Estimated by a model fitted to DFT

[ML-predicted HSE] m-HfO2, Cr–Mn defect pair (Cr(i)–Mn(Hf)): binding energy (> 0 is attractive) for Mn(Hf)²⁻ + Cr(i)⁰ -> (Mn(Hf)-Cr(i))²⁻ = 0.92 eV
[surrogate HSE] 4H-SiC (space group P6_3mc), Se–Sc defect pair (SeC–ScC): binding energy (> 0 is attractive) for neutral pair from neutral constituents = 1.62 eV